## Cl6H6N3Pr3 (I-42m, #121)
ML-r2SCAN+rVV10 results
energy spacing of the two uppermost valence bands: 0.096 eV

## AsCuSn5 (P4/mmm, #123)
ML-r2SCAN results
B/G: 4.58

## CuNiO4Rh (Imma, #74)
ML-r2SCAN+U results
DOS(E_F): 0.381 per eV per atom

## K2O5PtTe (Cmcm, #63)
ML-r2SCAN results
Young's modulus: 77 GPa

## BaBiCaCrO6 (F-43m, #216)
ML-r2SCAN results
Re(ε) at 633 nm: 5.2

## ordered Ta0.5Nb0.5Ni3 (Pmm2, #25)
ML-r2SCAN results
maximum plasma frequency: 4.20 eV

## Ba2Bi2O5 (P21/c, #14)
ML-r2SCAN results
ε_ionic: 30.2

## SrPF (C2/m)
ML-r2SCAN results
estimated direct-gap volume deformation potential a_V: 0.50 eV

## ordered SnTe0.5Se0.5 (P1, #1), at T = 300 K
ML-r2SCAN+rVV10 results
median lifetime of the phonons responsible for heat conduction: 8.5 ps

## Mg2O7V2 (P21/c, #14)
ML-r2SCAN + SOC results
r2SCAN gap with SOC: 3.46 eV

## Au9IrLa3Sn6Zr2 (R3m, #160)
ML-r2SCAN results
daylight transmittance of a 10 nm film: 21.0 %

## AgNbPt6 (P4mm, #99)
ML-r2SCAN results
Debye temperature: 284 K

## Ho2O3 (Pnma, #62), at T = 300 K
ML-r2SCAN results
four-phonon share of heat-carrying phonon scattering in per cent: 14.5

## Fe4Hf5 (P-3m1, #164)
ML-r2SCAN results
remark: probably metallic, and in good metals electrons carry most of the heat
glass limit of κ_lat: 0.711 W/m-K

## C4U3V (Immm, #71)
ML-r2SCAN results
DOS(E_F): 0.82 per eV per atom

## Nb5Pt2Ti (P-4m2, #115)
ML-r2SCAN results
ρ_0 × λ: 16.4 ×10⁻¹⁶ Ω m²